Machine-learning estimates, not calculations

Formula & Case & Theory & Remark & +2/0 charge-state transition energy above the VBM [eV] \\
\hline
bixbyite In2O3 & Al at an In site next to As replacing an In atom & surrogate HSE06 & shallow levels aren't counted & 2.32 \\